Al3GeAu8 (114) surface [I4/mmm, no. 139] / ML-r2SCAN meta-GGA / E_vac − E_F: 4.78 eV
Th2Zr2Ir [I4/mmm, no. 139] / ML-r2SCAN meta-GGA / plasma frequency ω_p: 4.35 eV